A fitted model's guesses for real and hypothetical materials.

When HfCaGeO5 (space group C2/c) is calculated with ML-DFT-r2SCAN, the effective mass of electrons is 0.47 mₑ.
When amorphous Al58Hf42 oxynitride with 49% N is calculated with ML-r2SCAN+rVV10 (remark: a learned potential made the glass), the mass per unit volume is 6.53 g/cm3.
We ran ML-RPBE on the (0001) ZrBr surface (space group R-3m) and found that its RPBE adsorption energy of O is 0.86 eV.
We ran ML-r2SCAN+rVV10 on N15H18O4Be (space group C2) and found that its effective mass of a hole (m*h) is 14.2 mₑ.